crystal, space group, method, remark, result
SrInPd6Pb3, Immm, ML-DFT (r2SCAN), -, predicted E_gap 0.0 eV
Y2Er4In3O, P-42m, ML-hybrid DFT (HSE06), 4f levels left out, predicted E_gap 0.0 eV
GaAs (20-21), P63mc, ML-r2SCAN+rVV10, -, VBM depth below vacuum 5.1 eV
Au4In2Bi, C2/c, ML-DFT (r2SCAN), -, ΔE_f -0.1 eV atom⁻¹
Cu4SiAs2O11, P21, ML-DFT (r2SCAN), -, modulus of elasticity in shear 41 GPa
Zn0.25Cd0.75S0.5Se0.5/GaAs0.75Sb0.25 interface on a (001) InP substrate, -, ML-HSE06 + SOC, this method failed a lab check, VBO (first layer − the second layer) -1.4 eV
PbTiO3/CaZrO3 interface on a (001) K0.5Ag0.5TaO3 substrate, -, an ML model of a dielectric-dependent hybrid + SOC, this method failed a lab check, CBO (second layer − the first layer) 2.3 eV
Ag2AlBSe4, I-4, ML-DFT (r2SCAN), without LO-TO splitting, highest-frequency Γ mode without LO–TO splitting 521 1/cm